compound; space group; functional; bulk modulus B [GPa]
YCoSb₂; Cmcm; ML-r2SCAN; 83